Values estimated by a neural network for possibly hypothetical materials (not simulated directly)

With ML-r2SCAN, we obtain for IrPS(100) (P213) a valence band maximum below the vacuum level of 5.3 eV.
With ML-HSE06, we obtain for O vacancy in HfZrO4 (P21) (remark: further charges may be stable) a (+1/0) thermodynamic transition level above the valence band edge of 4.1 eV.
With ML-HSE06, on the structure from r²SCAN, we obtain for Tb2Mn2O7 (Fd-3m) an ε∞ (HSE06) of 6.2.
Calculations on Cl dissolved in Au at 550 K with ML-r2SCAN yield a segregation free energy at grain boundaries (ΔF_seg) of -0.5 eV.
With ML-HSE06 with spin–orbit coupling, we obtain for In0.5625Al0.4375As/Al0.6875Ga0.3125As0.125Sb0.875 on AlAs(001) (remark: this method failed a lab check) a conduction band offset of the second layer with respect to the first layer of 0.1 eV.
Calculations on a-Si0.79Ge0.16Sr0.05O1.95 with ML-r²SCAN+rVV10 (remark: a learned potential made the glass) yield an E of 62 GPa.
With ML-r2SCAN, we obtain for Ta2Nb2Ni9Ge2Rh9 (R-3m) a formation energy of -0.4 eV atom⁻¹.
Calculations on Pd3PtInAl (Pmn21) with ML-r²SCAN+rVV10 yield a G-modulus of 51 GPa.
With ML-r²SCAN with HSE06 band edges, we obtain for ZrBi on SiGe(110) (remark: this method failed a lab check) an n-SBH of 0.5 eV.
With ML-r2SCAN, we obtain for amorphous Si49Yb44Ti7 oxide (remark: a learned potential made the glass) a formation energy per atom of -3.0 eV atom⁻¹.
Calculations on amorphous Sb53Si10As22Te15 with ML-r²SCAN with HSE06's shift (remark: a learned potential made the glass; this method failed a lab check) yield a predicted Tauc optical gap of 0.3 eV.
Calculations on BaHBr(001) with a Sr3SiO(100) overlayer with ML-r²SCAN+rVV10 with HSE06 band edges yield a valence band offset of the film with respect to the substrate of 4.2 eV.